Surrogate-model predictions

Compound	Symmetry	Case	Method	Result
bixbyite Sc2O3	-	vacancy-mediated S_O (V_O partner), q = 0	ML-estimated r2SCAN	diffusion barrier 2.84 eV
SnO2	P42/mnm	Ge_int in charge state +4, rutile	estimated HSE06	migration enthalpy 0.44 eV